Within ML-r²SCAN with HSE06's shift, amorphous Ti45Zr30Si25 oxide (remark: a learned potential made the glass; this method failed a lab check) is found to have an estimated Tauc gap of 4.33 eV.
glassy La₂O₃-Al₂O₃ (molar ratio 96:4) was studied in ML-r2SCAN meta-GGA (remark: a learned potential made the glass), where its static dielectric constant equals 26.3.
Within ML-r²SCAN+rVV10 with HSE06 band edges, the cubic Rb₂PtCl₆ (110)/tetragonal SnO₂ (101) heterojunction is found to have a valence offset (film less substrate) of 0.20 eV.
Within ML-r²SCAN+rVV10, Ba4BiBr3 (space group Cmmm) is found to have a shear modulus of 13.1 GPa.
Interstitial H in ScHfSbO6 (space group P312) was studied in ML-r²SCAN with HSE06 band edges (remark: further charges may be stable), where its transition level above valence band (0/-1) equals 4.18 eV.
Ba₂₄NiNb₇O₂₈ (space group P1) was studied in ML-HSE06 hybrid DFT, where its estimated band gap equals 0.37 eV.
YIn6Si4Sn5P12 (space group P4/mmm) was studied in ML-r2SCAN meta-GGA, where its plasma frequency equals 3.20 eV.
Within ML-r²SCAN with HSE06 band edges, the LaB₆/N-terminated diamond (001) metal-semiconductor junction (remark: this method failed a lab check) is found to have an electron barrier of 3.21 eV.